# Neural-network predictions for known or invented materials (not calculations)

Task: estimate the ML-r²SCAN with HSE06's shift result for amorphous Ge43Zr42Hf15 oxide (remark: a learned potential made the glass; this method failed a lab check).
Answer: estimated Tauc bandgap Eg 5.19 eV

Task: estimate the ML-r²SCAN with HSE06's shift result for BYOxNy glass (B:Y = 63:37, O:N = 70:30) (remark: a learned potential made the glass; this method failed a lab check).
Answer: estimated Tauc bandgap Eg 4.65 eV

Q: What does ML-r²SCAN with HSE06's shift give for Ti0.45Zn0.3Bi0.25O1.575 glass (remark: a learned potential made the glass; this method failed a lab check)?
A: The estimated Tauc bandgap Eg is 3.75 eV.

Q: What does ML-r²SCAN with HSE06's shift give for amorphous Sn64P23Ni13 oxide (remark: a learned potential made the glass; this method failed a lab check)?
A: The estimated Tauc bandgap Eg is 2.99 eV.

Task: estimate the ML-r²SCAN with HSE06's shift result for Zr0.83Mg0.17O1.83 glass (remark: a learned potential made the glass; this method failed a lab check).
Answer: estimated Tauc bandgap Eg 5.17 eV

Q: What does ML-r²SCAN with HSE06's shift give for Sn0.45Zr0.3La0.16In0.09O1.875 glass (remark: a learned potential made the glass; this method failed a lab check)?
A: The estimated Tauc bandgap Eg is 3.75 eV.

Task: estimate the ML-r²SCAN with HSE06's shift result for As13Se57Te30 glass (remark: a learned potential made the glass; this method failed a lab check).
Answer: estimated Tauc bandgap Eg 0.93 eV

Q: What does ML-r²SCAN with HSE06's shift give for amorphous Si46Mg35B19 oxynitride with 43% N (remark: a learned potential made the glass; this method failed a lab check)?
A: The estimated Tauc bandgap Eg is 5.11 eV.